Estimates from a network trained on simulations for known or invented materials (not simulated directly)

When NaCrNiBr6 (P312) is calculated with ML-r2SCAN+U+rVV10, the average electron effective mass is 7.5 mₑ.

When an Al substitutional on Zr in barium zirconate (Pm-3m, #221) is calculated with ML-r2SCAN with HSE06 band edges (remark: further charges may be stable), the ε(−/0) − Ev is 0.91 eV.

When H at an interstitial site in Zn4CdSe5 (R3m, #160) (in the growth that favours it most) is calculated with ML-r2SCAN with HSE06 band edges (remark: further charges may be stable), the energy of defect formation with the Fermi level at the gap centre is 1.81 eV.

We ran ML-r2SCAN meta-GGA on Rh2YCaGe4 (Immm, #71) and found that its formation energy from the elements is -0.79 eV atom⁻¹.

We ran ML-r2SCAN+rVV10 with HSE06 band edges on a Ta(110)/SrHfO3(010) Schottky contact (remark: this method failed a lab check) and found that its n-type SBH is 1.70 eV.

We ran ML-DD-r2SCANH with spin-orbit coupling on MgSe2 (P-421m, #113) and found that its predicted band-gap energy is 2.80 eV.

We ran ML-r2SCAN with HSE06 band edges on a CoGa3/Si(001) Schottky junction, with Au segregated at the interface (remark: this method failed a lab check) and found that its n-type SBH is 0.54 eV.

We ran ML-r2SCAN meta-GGA on Nb2AgSe4 (001) (Cmce, #64) and found that its WF is 4.08 eV.

We ran ML-r2SCAN meta-GGA on Li3CsGe4 (P-43m, #215) and found that its average electron effective mass is 0.54 mₑ.

When Mg3La4Ge (110) (P4/mmm, #123) is calculated with an ML model of the study of adsorption in HSE06+D4 (starting from r2SCAN+rVV10's structures), the adsorption energy ΔE_S calculated with HSE06+D4 is -3.48 eV.

When the (010) surface of TcBTeO8 (C2221) is calculated with ML-r2SCAN+rVV10, the ionization potential is 8.60 eV.

We ran ML-r2SCAN meta-GGA on GaNiRbF6 (C2, #5) (remark: without LO-TO splitting) and found that its highest optical phonon frequency at Γ is 529 cm-1.

When an In0.3125Al0.3125Ga0.375As0.3125Sb0.6875/Al0.8125Ga0.1875As0.8125P0.1875 heterostructure, coherently strained to (001)-oriented GaAs is calculated with ML-HSE06 + spin-orbit coupling (remark: this method failed a lab check), the electron barrier from the first layer into the second layer is 0.02 eV.

We ran ML-r2SCAN+rVV10 on Sn-terminated Ti2SnC(0001) with a La(001) overlayer (remark: this method failed a lab check) and found that its separation work is 2.57 J/m2.

We ran ML-r2SCAN+rVV10 on non-crystalline Zr29.6Sr5.6O64.8 (remark: a learned potential made the glass) and found that its E-modulus is 119 GPa.

When a ScGa/GaAs(001) Schottky junction is calculated with ML-r2SCAN with HSE06 band edges (remark: this method failed a lab check), the n-type SBH is 0.41 eV.

We ran ML-r2SCAN meta-GGA on Ca2ZnGe2Mo3O16 (Pm, #6) and found that its average electron effective mass is 3.1 mₑ.

When one copper and one nickel atom with their lattice sites swapped in CuNi (Pm-3m, #221) (charge: 0) is calculated with ML-r2SCAN meta-GGA, the formation energy of a close antisite pair is -0.04 eV.

We ran ML-PBE0 on CaB2TeO6 (P32) and found that its optical dielectric constant is 3.30.

We ran ML-r2SCAN meta-GGA on a neutral C vacancy in Ti2NbAuC (P4/mmm) (C-rich) and found that its formation enthalpy is 2.36 eV.

We ran ML-r2SCAN+rVV10 with HSE06 band edges on P-1 CaGe2O5(010) on P63/mmc MoTe2(0001) and found that its hole barrier from the film into the substrate is -3.22 eV.

We ran ML-r2SCAN meta-GGA on PtCoSb2 (Pmma, #51) and found that its plasma frequency is 4.47 eV.

We ran an ML model of a dielectric-dependent hybrid + spin-orbit coupling on KTaO3/BiLuO3 on CaHf0.25Ti0.75O3(001) (remark: this method failed a lab check) and found that its electron barrier from the first layer into the second layer is 1.10 eV.

When NpLi2Tl2S4 (C2/m, #12) is calculated with ML-r2SCAN+rVV10, the average electron effective mass is 4.4 mₑ.

We ran ML-r2SCAN+rVV10 with HSE06 band edges on a Fe(110)/Sr2Si(010) Schottky contact (remark: this method failed a lab check) and found that its n-type SBH is 0.17 eV.

When non-crystalline P19.3Te10.8O69.9 is calculated with ML-r2SCAN meta-GGA (remark: a learned potential made the glass), the ε(0) is 12.0.

We ran ML-HSE06 hybrid DFT on CaMgZnCuO4 (P21) and found that its predicted band-gap energy is 3.12 eV.

When a neutral O vacancy in LuSbO4 (I41/a) (O-rich) is calculated with ML-r2SCAN meta-GGA, the formation enthalpy is 2.84 eV.

When PdC10N2H8I2F2 (P-1) is calculated with ML-HSE06 hybrid DFT, the predicted band-gap energy is 3.01 eV.

When an AlAs0.875Sb0.125/AlAs heterostructure, coherently strained to (001)-oriented In0.25Al0.75As is calculated with ML-HSE06 + spin-orbit coupling (remark: this method failed a lab check), the electron barrier from the first layer into the second layer is -0.05 eV.

We ran ML-r2SCAN+rVV10 on ML WSi2N4 supported on AuAl2(111) and found that its unrelaxed separation energy per unit area is 0.30 J/m2.

We ran ML-HSE06 + spin-orbit coupling on an AlP/Al0.4375Ga0.5625Sb heterostructure, coherently strained to (001)-oriented GaSb (remark: this method failed a lab check) and found that its electron barrier from the first layer into the second layer is 0.89 eV.